Machine-learning estimates (not first-principles results).

[ML-r2SCAN with HSE06 band edges] GaN (gallium nitride) (P6_3mc), V_N, defect formation energy minimized over growth conditions (remark: further charges may be stable): formation energy ΔEf with the Fermi level at the center of the bandgap = 1.6 eV
[ML-r2SCAN with HSE06 band edges] Li6Dy(BO3)3 (P21/c), Zn on Li's site, in the growth that favours it most (remark: further charges may be stable): formation energy ΔEf with the Fermi level at the center of the bandgap = 0.6 eV
[ML-r2SCAN with HSE06 band edges] Ba4As2Se (Pbam), I on Se's site, in the growth that favours it most (remark: further charges may be stable): formation energy ΔEf with the Fermi level at the center of the bandgap = -0.2 eV
[ML-r2SCAN with HSE06 band edges] BaCa2GaO4F (I4/mcm), N_O, defect formation energy minimized over growth conditions (remark: further charges may be stable): formation energy ΔEf with the Fermi level at the center of the bandgap = 1.8 eV
[ML-r2SCAN with HSE06 band edges] Li8TeWO10 (P3), N_O, defect formation energy minimized over growth conditions (remark: further charges may be stable): formation energy ΔEf with the Fermi level at the center of the bandgap = 4.1 eV
[ML-r2SCAN with HSE06 band edges] Sr3B2Te6 (C2/c), Nd_Sr, defect formation energy minimized over growth conditions (remark: further charges may be stable): formation energy ΔEf with the Fermi level at the center of the bandgap = 0.9 eV
[ML-r2SCAN+rVV10 with HSE06 band edges] Na3Li15Nd2Mg3Cu2Te16 (R3m), Li_i, defect formation energy minimized over growth conditions (remark: further charges may be stable): formation energy ΔEf with the Fermi level at the center of the bandgap = 0.7 eV
[ML-r2SCAN with HSE06 band edges] Sr2GeO4 (P21/c), F on O's site, in the growth that favours it most (remark: further charges may be stable): formation energy ΔEf with the Fermi level at the center of the bandgap = 0.6 eV
[ML-r2SCAN+rVV10 with HSE06 band edges] ZnTlAsS (R3m), Co_Tl, defect formation energy minimized over growth conditions (remark: further charges may be stable): formation energy ΔEf with the Fermi level at the center of the bandgap = 1.1 eV
[ML-r2SCAN with HSE06 band edges] Rb3B6O10Br (R3m), V_Rb, defect formation energy minimized over growth conditions (remark: further charges may be stable): formation energy ΔEf with the Fermi level at the center of the bandgap = -0.1 eV
[ML-r2SCAN+rVV10 with HSE06 band edges] Sc2GeTe4 (C2/m), H on Te's site, in the growth that favours it most (remark: further charges may be stable): formation energy ΔEf with the Fermi level at the center of the bandgap = 1.7 eV
[ML-r2SCAN+rVV10 with HSE06 band edges] YbAl10InAg7S20 (I-4m2), Yb on Al's site, in the growth that favours it most (remark: further charges may be stable): formation energy ΔEf with the Fermi level at the center of the bandgap = 0.7 eV
[an ML model of the study of a defect (r2SCAN+rVV10, against HSE06's band edges)] Sn3O4 (tritin tetroxide) (P2_1/c), Sb_Sn (remark: further charges may be stable): defect formation energy (DFE) with EF at the center of the band gap, under defect-favoring growth conditions = 0.4 eV
[ML-r2SCAN with HSE06 band edges] ordered Ga0.75Al0.25N (Cm), O_N, defect formation energy minimized over growth conditions (remark: further charges may be stable): formation energy ΔEf with the Fermi level at the center of the bandgap = 0.2 eV
[ML-r2SCAN+rVV10 with HSE06 band edges] Bi2S3 (bismuth sulfide) (C2/m), Br_S, defect formation energy minimized over growth conditions (remark: further charges may be stable): formation energy ΔEf with the Fermi level at the center of the bandgap = -0.2 eV
[an ML model of the study of a defect (r2SCAN+rVV10, against HSE06's band edges)] AgP15 (P-1), N on P's site (remark: further charges may be stable): defect formation energy (DFE) with EF at the center of the band gap, under defect-favoring growth conditions = 1.2 eV
[ML-r2SCAN with HSE06 band edges] BaZn(BO3)Br (P-6), V_Br, defect formation energy minimized over growth conditions (remark: further charges may be stable): formation energy ΔEf with the Fermi level at the center of the bandgap = 0.4 eV
[ML-r2SCAN with HSE06 band edges] CuGaSe2 (copper gallium diselenide) (I-42d), C_Se, defect formation energy minimized over growth conditions (remark: further charges may be stable): formation energy ΔEf with the Fermi level at the center of the bandgap = 2.9 eV
[ML-r2SCAN with HSE06 band edges] Li5ReO6 (C2/m), As_i, defect formation energy minimized over growth conditions (remark: further charges may be stable): formation energy ΔEf with the Fermi level at the center of the bandgap = 0.3 eV
[ML-r2SCAN with HSE06 band edges] BaGe2O5 (Pnma), O vacancy, in the growth that favours it most (remark: further charges may be stable): formation energy ΔEf with the Fermi level at the center of the bandgap = 0.5 eV
[an ML model of the study of a defect (r2SCAN, against HSE06's band edges)] Zn3AsP (P2_1/m), H_i (remark: further charges may be stable): defect formation energy (DFE) with EF at the center of the band gap, under defect-favoring growth conditions = 1.4 eV
[ML-r2SCAN with HSE06 band edges] dolomite-type MgSn(BO3)2, N_O, defect formation energy minimized over growth conditions (remark: further charges may be stable): formation energy ΔEf with the Fermi level at the center of the bandgap = 3.0 eV
[ML-r2SCAN with HSE06 band edges] Mg2BeCaS4 (I-42m), Mg vacancy, in the growth that favours it most (remark: further charges may be stable): formation energy ΔEf with the Fermi level at the center of the bandgap = 1.0 eV
[ML-r2SCAN with HSE06 band edges] HfO2 (hafnium oxide) (Pca2_1), N_O, defect formation energy minimized over growth conditions (remark: further charges may be stable): formation energy ΔEf with the Fermi level at the center of the bandgap = 1.2 eV